BaCdBi2 [No. 139], (001) facet / ML-r²SCAN+rVV10 / work function Φ: 4.12 eV
Ta6AlRh [I4/mmm] / ML-r2SCAN / shear modulus μ: 77 GPa
MgMnAl5Co2Pt3 [Cmmm] / ML-HSE06 / predicted electronic band gap: 0.00 eV
Cu3Au(111)/fluorite-type ceria(111) / ML-r²SCAN+rVV10 with HSE06 band edges / n-type barrier height: 0.82 eV
amorphous C72Co28 at 3.347 g/cm³ / ML-r²SCAN+rVV10 (remark: a learned potential made the glass) / Young's modulus: 573 GPa
Gd3OsO7 [No. 38] / ML-HSE06, on the structure from r²SCAN / high-frequency dielectric constant (HSE06): 4.79
Sr2AlF6 [No. 33] / ML-r2SCAN / enthalpy of formation: -3.88 eV per atom
Hf3Tl electrode on amorphous silica / ML-r2SCAN (remark: a learned potential made the glass) / unrelaxed W_sep: 1.31 J/m2
silicon–amorphous Hf0.6Ta0.4O2.2 interface / ML-r²SCAN with hybrid band edges, after melting in r²SCAN (remark: this method failed a lab check) / ΔEc (Hf0.6Ta0.4O2.2 relative to Si): 1.02 eV
Ga2AsP [No. 115], manganese at the gallium position (Mn_{Ga}) / ML-HSE06 (remark: further charges may be stable) / acceptor ionization energy (0/-): 0.23 eV
ZnSbO2Cl [I-4] / ML-r²SCAN+rVV10 / enthalpy of formation: -1.50 eV per atom
BaMoO4 [I41/a], Rh on O's site / ML-DD-RSH-CAM (remark: further charges may be stable) / acceptor ionization energy (0/-): 5.32 eV
trigonal tin diselenide (0001)/cubic cesium hexachloroplumbate(IV) (100) heterojunction / ML-r²SCAN+rVV10 with HSE06 band edges / ΔEv (SnSe2 relative to Cs2PbCl6): 0.40 eV
Y2OS2 [P21/c], Mg on Y's site, in the growth that favours it most / ML-r²SCAN with HSE06 band edges (remark: further charges may be stable) / E_form (EF at midgap): 0.49 eV
NaBiP2Se6 [P21], Se on Na's site, in the growth that favours it most / ML-r²SCAN+rVV10 with HSE06 band edges (remark: further charges may be stable) / E_form (EF at midgap): 0.94 eV
Y2ZrGa2Ni3O14 [No. 148], (11-20) facet, from the bulk band edges / ML-HSE06 / E_vac − E_VBM: 7.68 eV
ditantalum silicide/gallium arsenide (001) interface / ML-r²SCAN with HSE06 band edges (remark: this method failed a lab check) / n-type barrier height: 0.59 eV
Zr3In/aluminum nitride (000-1) interface / ML-r²SCAN with HSE06 band edges (remark: this method failed a lab check) / n-type barrier height: 0.69 eV
Zn2P [No. 65] / ML-r2SCAN / predicted electronic band gap: 0.00 eV
Zr2IrMg3 [No. 40] / ML-r2SCAN / shear modulus μ: 39.9 GPa
Li3Sc5O8 [No. 115], (113) facet / ML-r2SCAN / r²SCAN adsorption energy of OH: -2.42 eV
NiIF6 [P-1] / ML-r2SCAN / electron band mass: 3.9 m_0
rhombohedral MgPdF6(01-12)/cubic silicon(111) heterojunction, fit 3 / ML-r²SCAN+rVV10 with HSE06 band edges / ΔEv (MgPdF6 relative to Si): -2.93 eV
V2Ru3Si [Cmmm] / ML-r2SCAN / bulk modulus K: 269 GPa